formula, symmetry, method, lowest plasma frequency [eV]
Fe6Co5Sn, Cmmm, ML-r²SCAN, 5.33